{"compound": "In0.1875Al0.3125Ga0.5As0.375P0.625–Al0.5In0.5P heterointerface on a (110) GaAs0.8125Sb0.1875 substrate", "method": "ML-HSE06+SOC", "remark": "this method failed a lab check", "conduction band offset of In0.5Al0.5P with respect to In0.1875Al0.3125Ga0.5As0.375P0.625 [eV]": -0.03}
{"compound": "In0.625Al0.25Ga0.125As–Al0.4375In0.5625As heterointerface on a (110) InP substrate", "method": "ML-HSE06+SOC", "remark": "this method failed a lab check", "conduction band offset of In0.5625Al0.4375As with respect to In0.625Al0.25Ga0.125As [eV]": 0.22}
{"compound": "In0.5Al0.0625Ga0.4375As–Al0.75In0.25As heterointerface on a (001) GaAs substrate", "method": "ML-HSE06+SOC", "remark": "this method failed a lab check", "conduction band offset of In0.25Al0.75As with respect to In0.5Al0.0625Ga0.4375As [eV]": 0.50}
{"compound": "In0.25Al0.25Ga0.5As–Ga0.375In0.625As heterointerface on a (001) InP substrate", "method": "ML-HSE06+SOC", "remark": "this method failed a lab check", "conduction band offset of In0.625Ga0.375As with respect to In0.25Al0.25Ga0.5As [eV]": -0.43}
{"compound": "In0.0625Al0.0625Ga0.875As/AlSb on GaAs(001)", "method": "ML-HSE06+SOC", "remark": "this method failed a lab check", "conduction band offset of AlSb with respect to In0.0625Al0.0625Ga0.875As [eV]": 0.03}
{"compound": "Ga0.4375In0.5625P–Ga0.75In0.25As heterointerface on a (001) InP substrate", "method": "ML-HSE06+SOC", "remark": "this method failed a lab check", "conduction band offset of In0.25Ga0.75As with respect to In0.5625Ga0.4375P [eV]": -0.41}
{"compound": "In0.4375Ga0.5625As0.1875P0.8125–Sn0.125Si0.875 heterointerface on a (001) In0.5Ga0.5As substrate", "method": "ML-HSE06+SOC", "remark": "this method failed a lab check", "conduction band offset of Si0.875Sn0.125 with respect to In0.4375Ga0.5625As0.1875P0.8125 [eV]": -0.40}
{"compound": "Ge0.09375Si0.90625–Sn0.0625Si0.9375 heterointerface on a (110) GaAs substrate", "method": "ML-HSE06+SOC", "remark": "this method failed a lab check", "conduction band offset of Si0.9375Sn0.0625 with respect to Si0.90625Ge0.09375 [eV]": 0.04}
{"compound": "Ge0.15625Si0.84375–Ga0.75In0.25As heterointerface on a (001) InP substrate", "method": "ML-HSE06+SOC", "remark": "this method failed a lab check", "conduction band offset of In0.25Ga0.75As with respect to Si0.84375Ge0.15625 [eV]": 0.19}
{"compound": "Hg0.375Mg0.625S0.8125Te0.1875–In0.1875Al0.5Ga0.3125As heterointerface on a (001) InP substrate", "method": "ML-HSE06+SOC", "remark": "this method failed a lab check", "conduction band offset of In0.1875Al0.5Ga0.3125As with respect to Hg0.375Mg0.625S0.8125Te0.1875 [eV]": 0.47}
{"compound": "GaSb0.5625As0.4375–InP0.625As0.375 heterointerface on a (001) In0.625Al0.375As substrate", "method": "ML-HSE06+SOC", "remark": "this method failed a lab check", "conduction band offset of InAs0.375P0.625 with respect to GaAs0.4375Sb0.5625 [eV]": -0.32}
{"compound": "Si0.09375Ge0.90625/Al0.25Ga0.75As0.9375Sb0.0625 on Si0.03Ge0.97(110)", "method": "ML-HSE06+SOC", "remark": "this method failed a lab check", "conduction band offset of Al0.25Ga0.75As0.9375Sb0.0625 with respect to Si0.09375Ge0.90625 [eV]": 0.17}